Machine-learning estimates, not calculations

When the As$_{\mathrm{Si}}$–C$_{\mathrm{i}}$ complex in α-quartz silicon(IV) oxide is calculated with estimated HSE06 hybrid DFT (remark: shallow levels aren't counted), the charge-state transition level (0/−1) referenced to the VBM is 4.82 eV.